Estimated by a model fitted to DFT

estimated r2SCAN+rVV10 predicts that a film of LaPd₃(111) (Pm3̄m) on Ba₂HfS₄(001) (I4/mmm) (remark: this method failed a lab check: work of separation) has an ideal work of separation of 1.1 J m-2.
estimated r2SCAN+rVV10 predicts that Fd-3m MgAl2O4(110) on Fm-3m RbCl(110) has an ideal work of separation of 0.53 J m-2.
estimated r2SCAN+rVV10 predicts that P63/mmc Ti(10-11) on F-43m ThNiSn(110) (remark: this method failed a lab check: work of separation) has an ideal work of separation of 2.92 J m-2.
estimated r2SCAN+rVV10 gives a film of CsPbF₃(100) (Pm3̄m) on TbAsO₄(110) (I4₁/amd) an ideal work of separation of 0.76 J m-2.
estimated r2SCAN+rVV10 gives a film of Nb₂AlC(0001) (P6₃/mmc) on MgSiAs₂(100) (I4̄2d) (remark: this method failed a lab check: work of separation) an ideal work of separation of 3.42 J m-2.
estimated r2SCAN+rVV10 gives a film of YPt₃(100) (Pm3̄m) on ZnGa₂Te₄(100) (I4̄) (remark: this method failed a lab check: work of separation) an ideal work of separation of 2.34 J m-2.
estimated r2SCAN+rVV10 predicts that Pt(001) on a Li₃PO₄(010) (lithiophosphate structure) substrate (remark: this method failed a lab check: a work of adhesion's change between two substrates) has an ideal work of separation of 0.76 J m-2.
estimated r2SCAN+rVV10 predicts that a film of MoB₂(101̄1) (R3̄m) on Cr₃C₂(101) (Pnma) has an ideal work of separation of 4.8 J m-2.
estimated r2SCAN+rVV10 gives Zr(0001) on a Si₃N₄(0001) (β-silicon nitride structure) substrate (remark: this method failed its lab check) an ideal work of separation of 3.61 J m-2.
estimated r2SCAN+rVV10 gives Fm-3m Cu(110) on P63/mmc Be(0001) an ideal work of separation of 3.15 J m-2.
estimated r2SCAN+rVV10 gives Fm-3m NdS(100) on I-42d CuGaSe2(110) (remark: this method failed a lab check: work of separation) an ideal work of separation of 0.96 J m-2.
estimated r2SCAN+rVV10 gives a film of Ta₂Se(001) (P4/nmm) on Co₂FeAl(111) (Fm3̄m) an ideal work of separation of 1.76 J m-2.
estimated r2SCAN+rVV10 gives Hf(0001) on B-ended VB2(0001) (aluminium diboride structure) (remark: this method has passed no lab check, and failed one on pairs that react) an ideal work of separation of 7.3 J m-2.
estimated r2SCAN+rVV10 predicts that a film of Ta₃N₅(110) (Cmcm) on Bi₂TeO₆(010) (Cmce) has an ideal work of separation of 1.72 J m-2.
estimated r2SCAN+rVV10 predicts that Im-3m Cr(110) on Fd-3m MgAl2O4(110) (remark: this method failed a lab check: work of separation) has an ideal work of separation of 1.85 J m-2.
estimated r2SCAN+rVV10 gives a film of ZnGa₂O₄(110) (Fd3̄m) on TiCoSb(110) (F4̄3m) an ideal work of separation of 2.26 J m-2.